Machine-learning estimates, not calculations

Calculations on a Bi atom occupying a C site paired with O at a C site in cubic diamond (C) with ML-HSE06 (remark: shallow levels aren't counted) yield a (+1/0) level measured from the valence band maximum of 2.57 eV.
With ML-predicted HSE06, we obtain for Se on Si's site next to interstitial Mn in silicon (remark: shallow levels aren't counted) a transition level above valence band (+2/+1) of 0.18 eV.